All results below come from a machine-learned surrogate that estimates what the named method would give; none is a calculation or measurement. Some random noise has been added.

[ML-predicted HSE06] The association energy (energy cost of separating the pair) for neutral defects for the calcium-silicon pair (Ca_B–Si_N) in hexagonal BN is 4.2 eV.
Within ML-predicted HSE06, the binding energy Eb for neutral pair from neutral constituents (> 0 is attractive) for a N atom occupying a Sb lattice site next to a vanadium atom occupying a Ga lattice site in GaSb comes to about 1.7 eV.
The table lists the ML-predicted HSE06 binding energy (positive if they attract) (between neutral defects) for the Bi_{Hf}–Br_{O} center in m-HfO2 as 1.9 eV.
With the ML-predicted HSE06 functional, the complex binding energy for neutral pair from neutral constituents (isolated defects minus complex) for a complex of a selenium-for-phosphorus substitution and ruthenium in an interstitial position in GaP works out to 0.50 eV.
The entry for a pair made of nickel at the silicon position and antimony at the carbon position in 3C-silicon carbide records the ML-predicted HSE06 E_b (neutral pair from neutral constituents, positive = bound) as 4.0 eV.
Applied to the V$_{\mathrm{Hf}}$–Na$_{\mathrm{Zr}}$ complex in ZrHfO$_4$ (Pc, long-range-ordered alloy), ML-predicted HSE06 gives the E$_b$ (neutral pair from neutral constituents, energy cost of separating the pair) as about 0.19 eV.
Entry for Cu(i)-N(P) in 3C-GaP: ML-predicted HSE06 binding energy (positive = bound) for neutral pair from neutral constituents = about 0.63 eV.
In ML-predicted HSE06, the binding energy (positive if they attract) (between neutral defects) associated with the (Pd_i + Pd_Si) complex in zircon-type HfSiO4 is about 6.3 eV.
Question: For the W_i–H_i pair in wurtzite BeO (P6_3mc, hexagonal), what is the binding energy (positive if they attract) (between neutral defects) in ML-predicted HSE06? Answer: 1.78 eV.
The ML-predicted HSE06 binding energy (positive if they attract) (between neutral defects) for Ti on Si's site next to interstitial Li in 3C-SiC (F-43m) is 0.8 eV.
Our ML-predicted HSE06 estimate of the binding energy (positive if they attract) (between neutral defects) for a Ta–Ta defect pair (Ta_i–Ta_N) in orthorhombic disilicon dinitride oxide (Cmc2_1, No. 36) is 1.3 eV.
Property: pairing energy (neutral defects, positive = bound); system: Mn on La's site next to interstitial Ru in hexagonal La2O3 (P-3m1); ML-predicted HSE06 value: 2.7 eV.
In this work, the binding energy (positive if they attract) (between neutral defects) for the Cu–Pd complex ($\mathrm{Cu_{i}}$–$\mathrm{Pd_{Al}}$) in theta-aluminium oxide at the ML-predicted HSE06 level is about 1.31 eV.
ML-predicted HSE06 puts the binding energy E_b for neutral pair from neutral constituents (isolated defects minus complex) for the vacancy-hafnium pair (V_O–Hf_i) in anatase titania (No. 141) at about 0.2 eV.
The ML-predicted HSE06 functional places the E_bind (neutral defects, positive = bound) for Fe(i)–P(O) in ceria (CeO2) (Fm-3m) at 2.58 eV.
Based on ML-predicted HSE06, the defect-defect binding energy for an added W atom on top of the layer and the Hf_Mo substitutional defect on neighbouring sites in monolayer MoSe2 (remark: all defects neutral) is estimated at 1.0 eV.
ML-predicted HSE06 puts the binding energy (positive = bound) for neutral pair from neutral constituents for a pair made of Br at the As position and interstitial Co in zinc-blende AlAs (F-43m) at about 0.2 eV.
